P2O2Cl6 (P21/c) | ML-r²SCAN+rVV10 | elastic constant (C11) 16 GPa
Tb10B2Bi15 (P-1, #2) | ML-r²SCAN+rVV10 | elastic constant (C11) 96 GPa
Hf5Si3 (I4/mcm) | ML-r²SCAN | elastic constant (C11) 280 GPa
In3Bi5O (Pmmn, #59) | ML-r²SCAN | elastic constant (C11) 56 GPa
CaGeF6 (Fm-3m, #225) | ML-r²SCAN | elastic constant (C11) 177 GPa
AuPtBa2S2 (P-6m2, #187) | ML-r²SCAN | elastic constant (C11) 118 GPa
Sn2AuIr2CrCu2 (P-4m2, #115) | ML-r²SCAN | elastic constant (C11) 240 GPa
Sn4Ir3RhCa2 (P-4m2, #115) | ML-r²SCAN | elastic constant (C11) 142 GPa